ML estimates for known or invented materials (not simulated directly).

Q: What does ML-HSE06 give for the (001) surface of LaVO4 [P21/c] (from the bulk band edges)?
A: The ionization energy is 8.63 eV.

Q: What does ML-HSE06 + SOC give for Si0.90625Sn0.09375/GaAs0.625Sb0.375 on Al0.9375Ga0.0625As(110) (remark: this method failed a lab check)?
A: The electron barrier from the first layer into the second is 0.39 eV.

Q: What does ML-PBEsol give for orthorhombic Y₂ZrGa₇Co₃ [#32]?
A: The phonon-limited resistivity at 300 K is 55 μΩ cm.

Task: estimate the ML-r2SCAN result for orthorhombic BaYNaS₃ [#63].
Answer: bulk modulus 47.1 GPa

Task: estimate the ML-r²SCAN+rVV10 result for amorphous tellurium germanium oxide (Ge/(Te+Ge) = 0.22) (remark: a learned potential made the glass).
Answer: density 5.34 g/cm³

Q: What does ML-r²SCAN+rVV10 give for the (4 1 1) surface of tetragonal Ta₈Mn [#139]?
A: The work function is 4.08 eV.

Q: What does ML-r2SCAN give for the (112) surface of RuPd2Ga7 [I4/mmm]?
A: The work function is 4.39 eV.

Task: estimate the ML-r2SCAN result for the (1 1 0) surface of cubic Li₆CdCl₈ [#225].
Answer: ionization energy 7.36 eV

Task: estimate the ML-r2SCAN result for rhombohedral YAuAgZn [#160].
Answer: plasma frequency 5.49 eV

Q: What does ML-r2SCAN give for tetragonal Ag₁₂Zn₃In [#123]?
A: The bulk modulus is 101 GPa.

Task: estimate the ML-r²SCAN with HSE06's shift result for amorphous La₀.₆₁Si₀.₂₅Hf₀.₁₄Ox (remark: a learned potential made the glass; this method failed a lab check).
Answer: predicted Tauc gap 5.64 eV

Task: estimate the ML-r2SCAN result for cubic Sc₇Cu₃Pd₁₀S₂₂ [#216].
Answer: bulk modulus 94 GPa

Task: estimate the ML-r²SCAN with HSE06 band edges result for a Hf₅Si₃/Si(110) stack, with H segregated at the interface (remark: this method failed a lab check).
Answer: electron barrier 0.37 eV

Task: estimate the ML-r2SCAN result for rhombohedral Y₃Ni₈Sn [#160].
Answer: plasma frequency 2.31 eV

Task: estimate the ML-r2SCAN result for rhombohedral ZrSc₂Bi₂As [#146].
Answer: phonon-limited resistivity at 300 K 52 μΩ cm

Task: estimate the ML-r2SCAN result for the (0 1 0) surface of triclinic TiNb₂O₆ [#2].
Answer: work function 3.83 eV

Task: estimate the ML-r²SCAN+rVV10 with HSE06 band edges result for a Fm3̄m Rh(110)/F4̄3m AlAs(110) Schottky contact (remark: this method failed a lab check).
Answer: electron barrier 0.97 eV

Task: estimate the ML-r²SCAN+rVV10 with HSE06 band edges result for the interface between CuPd(110) and Al₂SiO₅(101) (andalusite type).
Answer: electron barrier 3.18 eV

Task: estimate the ML-r2SCAN result for monoclinic Ba₃Ca₇ [#12].
Answer: shear modulus 7.0 GPa

Task: estimate the ML-r2SCAN result for monoclinic NdMnC₂ [#9].
Answer: plasma frequency 1.63 eV

Task: estimate the ML-r2SCAN result for monoclinic Mg₂CdN₂ [#12].
Answer: static dielectric constant 13.4

Task: estimate the ML-PBEsol result for the (101̄0) surface of hexagonal diniobium carbide [#186].
Answer: surface energy 2.98 J/m²

Task: estimate the ML-r2SCAN result for monoclinic silver tetrachloropalladate [#14].
Answer: shear modulus 7.7 GPa

Q: What does ML-r²SCAN+rVV10 give for Na3InF6 [P-1] (remark: without LO-TO splitting)?
A: The highest zone-center phonon is 501 cm⁻¹.

Task: estimate the ML-r2SCAN result for trigonal Zr₃B₂PbSi₂Ni [#156].
Answer: formation energy -0.71 eV per atom

Task: estimate the ML-r2SCAN result for trigonal Ca₂PuO₅ [#147] (temperature: 300).
Answer: mean lattice thermal conductivity with one isotope of each element at 300 K by the Boltzmann equation in r2SCAN 4.4 W/(m K)

Task: estimate the ML-r2SCAN result for the (011̄5) surface of rhombohedral K₂ZrSeS₆ [#146].
Answer: surface energy 0.21 J/m²

Task: estimate the ML-r²SCAN with HSE06 band edges result for a missing fluorine atom (v_{F}) in cubic Na₈Mg₇ZnF₂₄ [#221] (growth conditions giving the lowest defect formation energy) (remark: further charges may be stable).
Answer: formation energy with Fermi level in mid gap 0.23 eV

Task: estimate the ML-r²SCAN+U result for CuMg2TeO6 [P1].
Answer: bulk modulus 142 GPa

Q: What does ML-r²SCAN+rVV10 give for Pbam PbZrO3(001) on P4/mmm FePt(101) (remark: this method failed a lab check)?
A: The work of separation is 1.88 J/m².

Q: What does ML-r²SCAN+U give for the (1 1 1̄) surface of monoclinic Na₄Fe₂O₅ [#15] (from the bulk band edges)?
A: The ionization energy is 4.21 eV.

Q: What does ML-r²SCAN+rVV10 with HSE06 band edges give for Cr(110)/1L GaSe (remark: this method failed a lab check)?
A: The electron barrier is 0.93 eV.